Within ML-r²SCAN and r²SCAN+rVV10, tetragonal ordered MgSe0.5S0.5 in P4/nmm is found to have an index of refraction of 2.31. Cs2FeAsSe4 in I-4 was studied in ML-HSE06, where its estimated Eg (with SOC) equals 1.91 eV.